Estimates, from a fitted model

Columns: ML-estimated low-frequency dielectric constant; ML-estimated Debye temperature Θ_D [K]; ML-estimated Young's modulus [gigapascals]; ML-estimated melting temperature T_m [K]
Ta₄Sr₂Zn₃O₁₅: 28, 360, 150, 1700
HoSClO₃: 7.4, 260, 49, 1100
Li0.8Cu0.2I: 5.7, 150, 20, 700
CaS₀.₉₆Cr₀.₀₄O₄: 6.4, 440, 72, 1300
Cu₅Ca₃Si₉Te₂₆ [C2/c]: 15, 180, 36, 950
MgBa₅Ge₂O₁₀: 15, 350, 110, 1800
TaScHfO₆: 29, 500, 260, 2500